Estimates for ideal, clean interfaces

* rhombohedral RbLaS2(0001)/rhombohedral Fe2O3(0001) junction: ML-r2SCAN+rVV10 W_sep 0.6 J m-2
* orthorhombic PbO(100)/rhombohedral LaAlO3(10-11) junction: ML-r2SCAN+rVV10 W_sep 0.6 J m-2
* Sn(100) in contact with WSi2(110) (molybdenum disilicide type): ML-r2SCAN+rVV10 (remark: this method has passed no lab check, and failed one on pairs that react) W_sep 1.8 J m-2
* tetragonal BaNb7O9(001)/matlockite-type NdOCl(001) junction: ML-r2SCAN+rVV10 (remark: this method failed a lab check: work of separation) W_sep 0.9 J m-2
* orthorhombic PtF4(100)/rhombohedral IrF3(0001) junction: ML-r2SCAN+rVV10 W_sep 1.4 J m-2
* CsCl-type TiTc(100)/monoclinic HgCdO2(11-1) junction: ML-r2SCAN+rVV10 (remark: this method failed a lab check: work of separation) W_sep 4.6 J m-2
* orthorhombic Ru5Si3(010)/tetragonal CoSn2(101) junction: ML-r2SCAN+rVV10 W_sep 2.7 J m-2
* Ga(010) in contact with CaZrO3(001) (orthorhombic perovskite type): ML-r2SCAN+rVV10 (remark: this method failed a lab check: a work of adhesion's change between two substrates) W_sep 1 J m-2
* Fm-3m Ag(111) on I41/a BaWO4(112): ML-r2SCAN+rVV10 (remark: this method failed a lab check: work of separation) W_sep 0.6 J m-2
* rutile-type IrO2(101)/orthorhombic Al4CO4(010) junction: ML-r2SCAN+rVV10 (remark: this method failed a lab check: work of separation) W_sep 1.8 J m-2
* AgMg(110) on MoB(110) (α-MoB structure): ML-r2SCAN+rVV10 (remark: this method has passed no lab check, and failed one on pairs that react) W_sep 2.5 J m-2
* P63mc AlN(11-20) on R-3c RhF3(01-12): ML-r2SCAN+rVV10 W_sep 2.6 J m-2
* tetragonal KAgO(101)/orthorhombic SiSe2(100) junction: ML-r2SCAN+rVV10 W_sep 0.3 J m-2
* hexagonal Ti(0001)/tetragonal PtS(101) junction: ML-r2SCAN+rVV10 (remark: this method failed a lab check: work of separation) W_sep 4 J m-2
* C2/m NbTe2(20-1) on P63/mmc Hf(0001): ML-r2SCAN+rVV10 W_sep 2.1 J m-2
* CuPd(110) in contact with NaTaO3(120) (orthorhombic perovskite type): ML-r2SCAN+rVV10 (remark: this method failed a lab check: a work of adhesion's change between two substrates) W_sep 0.8 J m-2
* I41/amd YSi2(103) on R32 Ni3S2(21-31): ML-r2SCAN+rVV10 W_sep 1.4 J m-2
* orthorhombic CdP2(010)/monoclinic TaON(100) junction: ML-r2SCAN+rVV10 W_sep 0.7 J m-2
* cubic antiperovskite Sr3BiN(110)/tetragonal CdZnTe2(112) [zincblende (110)] junction: ML-r2SCAN+rVV10 W_sep 0.7 J m-2
* Fddd TiGe2(010) on F-43m AlSb(111)B: ML-r2SCAN+rVV10 (remark: this method failed a lab check: work of separation) W_sep 1.3 J m-2
* cubic ZrB12(110)/monoclinic HfZrO4(001) [ferroelectric hafnia (100)] junction: ML-r2SCAN+rVV10 (remark: this method failed a lab check: work of separation) W_sep 2.3 J m-2
* face-centered cubic Rh(110)/zircon-type HfSiO4(101) junction: ML-r2SCAN+rVV10 (remark: this method failed a lab check: work of separation) W_sep 1.7 J m-2
* C2/m TaSb2(001) on Pnma BeAl2O4(100): ML-r2SCAN+rVV10 (remark: this method failed a lab check: work of separation) W_sep 1.7 J m-2
* monoclinic ScTaO4(010)/orthorhombic CdP2(010) junction: ML-r2SCAN+rVV10 W_sep 0.6 J m-2